Estimated by a model fitted to DFT

Compound; Space group; System; Method; Result
zinc-blende SiC; -; H–K defect pair (H_i–K_Si); ML-hybrid DFT (HSE06); Eb (neutral defects, energy cost of separating the pair) 3.71 eV
alpha-quartz SiO2; P3221; I on O's site next to Na on Si's site; surrogate hybrid DFT (HSE06); Eb (Fermi level in the middle of the gap, energy cost of separating the pair) 4.36 eV
Si; -; Ga–B defect pair (GaSi–BSi); estimated hybrid DFT (HSE06); Eb ((B_Si-Ga_Si)^- from B_Si^- + Ga_Si^- + h⁺, energy cost of separating the pair) -0.02 eV
m-ZrO2; -; Ni–In defect pair (Ni_i–In_Zr); surrogate hybrid DFT (HSE06); Eb ((In_Zr-Ni_i)^3- from In_Zr^- + Ni_i^2-, energy cost of separating the pair) 0.25 eV
ordered Hf0.5Zr0.5O2; #7; P–Al defect pair (PO–AlZr), ordered alloy; ML-predicted hybrid DFT (HSE06); Eb ((Al_Zr-P_O)^4+ from Al_Zr^- + P_O^5+, energy cost of separating the pair) 3.1 eV
sapphire (Al2O3); -; Sn–Hf defect pair (SnAl–HfAl); surrogate hybrid DFT (HSE06); Eb (neutral defects, energy cost of separating the pair) 2.62 eV
monoclinic HfO2; -; Ni–B defect pair (NiHf–BHf); ML-hybrid DFT (HSE06); Eb ((B_Hf-Ni_Hf)^2- from B_Hf^- + Ni_Hf^-, energy cost of separating the pair) 0.43 eV
GaAs; -; Ni–Mo defect pair (NiGa–MoGa); ML-hybrid DFT (HSE06); Eb ((Mo_Ga-Ni_Ga)^0 from Mo_Ga^+ + Ni_Ga^-, energy cost of separating the pair) 0.28 eV
GaN; -; K–vacancy defect pair (K_i–Va_Ga); ML-hybrid DFT (HSE06); Eb (Fermi level in the middle of the gap, energy cost of separating the pair) 2.33 eV
BN; #216; S–Ge defect pair (SN–GeB); estimated hybrid DFT (HSE06); Eb ((Ge_B-S_N)^0 from Ge_B^- + S_N^+, energy cost of separating the pair) 1.61 eV
Ge; -; C–Sb defect pair (C_i–Sb_Ge); ML-hybrid DFT (HSE06); Eb ((Sb_Ge-C_i)^+ from Sb_Ge^+ + C_i^0, energy cost of separating the pair) 0.24 eV
zinc-blende InP; F-43m; P on In's site next to Ti on In's site; ML-hybrid DFT (HSE06); Eb ((P_In-Ti_In)^2+ from P_In^+ + Ti_In^+, energy cost of separating the pair) 0.06 eV
AlN; -; C–Ti defect pair (C_i–Ti_Al); ML-estimated hybrid DFT (HSE06); Eb (neutral defects, energy cost of separating the pair) 1.65 eV
hexagonal La2O3; -; F–Te defect pair (F_i–Te_O); ML-predicted hybrid DFT (HSE06); Eb ((Te_O-F_i)^- from Te_O^0 + F_i^-, energy cost of separating the pair) 0.59 eV
2H-MoS2; -; H–Zn defect pair (H_i–Zn_Mo); estimated hybrid DFT (HSE06); Eb (neutral defects, energy cost of separating the pair) 1.74 eV
GaP; -; O–Be defect pair (OP–BeGa); surrogate hybrid DFT (HSE06); Eb ((Be_Ga-O_P)^2- from Be_Ga^- + O_P^-, energy cost of separating the pair) 0.02 eV
bixbyite In2O3; #206; vacancy–P defect pair (VIn–PO); ML-estimated hybrid DFT (HSE06); Eb ((P_O-Va_In)^+ from P_O^+ + Va_In^0, energy cost of separating the pair) 5.69 eV